Neural-network predictions for real and hypothetical materials

Formula	Space group	Method	Result
NaNiSe2	C2/m	ML-HSE	optical dielectric constant 10.2
La2ScAl3PdO10	P2_1	ML-r²SCAN	optical dielectric constant 4.12
Np7CaO16	P1	ML-HSE06, on the structure from r2SCAN	optical dielectric constant 5.20
CsRb2Ho(PSe4)2	P-3m1	ML-r²SCAN	optical dielectric constant 4.59
SrZnP	C2/m	ML-r2SCAN and r2SCAN+rVV10	optical dielectric constant 9.7
Be4MnO5	Pmn2_1	ML-r2SCAN+U and HSE06	optical dielectric constant 3.20
ordered Sr0.25Ca0.75F2	Pmma	ML-r²SCAN	optical dielectric constant 2.21
Mn13Fe4Sb2Si2O28	C2/m	ML-HSE	optical dielectric constant 3.99
K4In2S5	P-1	ML-r2SCAN and r2SCAN+rVV10	optical dielectric constant 3.75
Ag2ZrSe3	C2/m	ML-r²SCAN	electronic dielectric permittivity ε_el (r2SCAN meta-GGA) 9.9
chalcopyrite GaSb0.5As0.5	-	ML-r²SCAN	optical dielectric constant 13.5
GaCrLuO6	P4_2nm	ML-HSE	optical dielectric constant 6.63